Throughout this document, values are a machine-learned model's estimates of what the named functional would produce, not calculations or measurements. Some random noise has been added.

Modelling a pair made of molybdenum at an interstitial site and molybdenum at an interstitial site (Mo_i–Mo_i) in o-HfO2 (Pca2_1, No. 29) with estimated DFT-HSE06, one finds that the Eb for neutral pair from neutral constituents (energy released on pairing) is 1.8 eV.
Modelling the Zr–C complex (Zr_i–C_i) in zinc blende ZnS (#216) with estimated DFT-HSE06, one finds that the binding energy Eb (isolated defects minus complex) for neutral defects is 4.4 eV.
Within the estimated DFT-HSE06 approximation, the pairing energy for neutral pair from neutral constituents (positive if bound) for the Hf interstitial neighboring the vanadium interstitial in β-silicon nitride takes the value 1.37 eV.
Estimated DFT-HSE06 E_b for neutral defects (positive if bound) for the (H_i–Ni_i) defect complex in zinc blende BN: 2.7 eV.
Q: What is the estimated DFT-HSE06 binding energy (positive if they attract) (between neutral defects) for the (Au_Al + P_As) complex in AlAs? A: about 0.37 eV.
For the Eb (neutral defects, positive = bound) of a nearest-neighbor V_Ga–F_As pair in CuAu-type InGaAs₂ (ordered alloy structure), estimated DFT-HSE06 yields 2.36 eV.
System: a P-for-Ge substitution complexed with interstitial vanadium in rutile GeO2; functional: estimated DFT-HSE06; complex binding energy for neutral defects (energy cost of separating the pair): 1.9 eV.
Turning to molybdenum replacing lanthanum next to strontium replacing lanthanum in rhombohedral perovskite AlLaO₃, the estimated DFT-HSE06 binding energy (positive if they attract) (between neutral defects) amounts to 0.8 eV.
For interstitial Fe next to interstitial vanadium in Si2N2O (Cmc21), the estimated DFT-HSE06 pair binding energy (neutral pair from neutral constituents, energy cost of separating the pair) is 2.5 eV.
The entry for the (P_{O} + F_{O}) complex in cuprite (cuprous oxide) records the estimated DFT-HSE06 E_bind (positive = bound) for neutral defects as 2.4 eV.
For reference, the estimated DFT-HSE06 E_bind (isolated defects minus complex) for neutral defects for the Ag_Ti-Pd_i complex in anatase TiO2 is about 3.8 eV.
The entry for a sulfur–carbon defect pair (S_{O}–C_{i}) in bromellite (BeO) records the estimated DFT-HSE06 binding energy (positive if they attract) (between neutral defects) as 0.90 eV.
Checked the estimated DFT-HSE06 association energy for neutral pair from neutral constituents (positive if bound) for the Pt_Ga–H_N center in alpha-gallium mononitride and got 3.3 eV.
The pairing energy (positive if bound) for neutral defects for Al on Ge's site next to interstitial Mo in rutile GeO2 (P42/mnm), according to estimated DFT-HSE06, is about 4.4 eV.
